Surrogate-model predictions for real and hypothetical materials

Task: estimate the ML-r2SCAN with HSE06 band edges result for a NbRh3 contact to H-terminated diamond (100) (remark: this method failed a lab check).
Answer: electron barrier 4.54 eV

Q: What does ML-r2SCAN with HSE06 band edges give for HfGe on 3C-SiC(001) (remark: this method failed a lab check)?
A: The electron barrier is 0.35 eV.

Task: estimate the ML-r2SCAN with HSE06 band edges result for a VSn2 contact to c-BN (001) (remark: this method failed a lab check).
Answer: electron barrier 2.92 eV

Task: estimate the ML-r2SCAN with HSE06 band edges result for a VSi2 contact to GaAs (110) (remark: this method failed a lab check).
Answer: electron barrier 0.60 eV

Task: estimate the ML-r2SCAN with HSE06 band edges result for NiBi2 on c-BN(001) (remark: this method failed a lab check).
Answer: electron barrier 2.91 eV

Task: estimate the ML-r2SCAN with HSE06 band edges result for a Ti3Ga contact to Ga2AsP (001) (remark: this method failed a lab check).
Answer: electron barrier 0.90 eV

Task: estimate the ML-r2SCAN with HSE06 band edges result for a RhTe contact to AlGaN2 (0001) (remark: this method failed a lab check).
Answer: electron barrier 1.02 eV

Q: What does ML-r2SCAN with HSE06 band edges give for a ZrH contact to Si (111) (remark: this method failed a lab check)?
A: The electron barrier is 0.27 eV.